Crystal, Space group, System, Method, Remark, Result
CsScO4C, No. 189, -, ML-DFT-r2SCAN, -, shear modulus of elasticity 32.8 GPa
a-Fe60Co19Ga10Ge11, -, -, ML-DFT-r2SCAN, a learned potential made the glass, formation energy 0.03 eV per atom
calcium monoaluminate, No. 11, nitrogen atom occupying an oxygen lattice site (N_O), "an ML model of the study of a defect (r2SCAN, against HSE06's band edges)", further charges may be stable, "formation energy of the defect with the Fermi level at mid-gap, under growth conditions that favour it 1.61 eV"
AlGaAs2(110)/NbRh interface, -, -, ML-DFT-r2SCAN, -, γ_int 0.59 J m-2